trigonal K3BaGeBiN9O6 (space group P3) by ML-r2SCAN meta-GGA → vibrational free energy at 200 K 60.0 meV per atom
triclinic TlRb5Se4 (space group P-1) by ML-r²SCAN+rVV10 → vibrational free energy at 200 K -33.0 meV per atom
monoclinic AgYTeS (space group P21) by ML-r²SCAN+rVV10 → vibrational free energy at 200 K -8.4 meV per atom
tetragonal VO5As (space group P4/n) by ML-r²SCAN+rVV10 → vibrational free energy at 200 K 73.1 meV per atom
RbSmS2 (space group R-3m) by ML-r²SCAN+rVV10 → vibrational free energy at 200 K 2.0 meV per atom
hexagonal CoCd3 (space group P6322) by ML-r2SCAN meta-GGA → vibrational free energy at 200 K -16.4 meV per atom
Ni4O7 (space group P-1) by ML-r²SCAN+U → vibrational free energy at 200 K 74.5 meV per atom
rhombohedral ScLu2LaSe6 (space group R3) by ML-r²SCAN+rVV10 → vibrational free energy at 200 K -8.0 meV per atom
orthorhombic Co3In3Nb14Zr5 (space group Immm) by ML-r2SCAN meta-GGA → vibrational free energy at 200 K 4.0 meV per atom
monoclinic Tc2H7VO5P (space group P21) by ML-r²SCAN+U+rVV10 → vibrational free energy at 200 K 154.0 meV per atom
orthorhombic Pd3Cr9S20 (space group Ibam) by ML-r2SCAN meta-GGA → vibrational free energy at 200 K 28.6 meV per atom
sodalite-type Mg4P6N12S by ML-r2SCAN meta-GGA → vibrational free energy at 200 K 101.2 meV per atom
trigonal Hf3Al2N4 (space group P-3m1) by ML-r2SCAN meta-GGA → vibrational free energy at 200 K 54.2 meV per atom
orthorhombic MgPO4 (space group Pnma) by ML-r²SCAN+U → vibrational free energy at 200 K 84.0 meV per atom
hexagonal Ga2Co3La (space group P6/mmm) by ML-r2SCAN meta-GGA → vibrational free energy at 200 K 4.2 meV per atom
monoclinic AlInAg2K4As4 (space group C2/m) by ML-r²SCAN+rVV10 → vibrational free energy at 200 K -9.9 meV per atom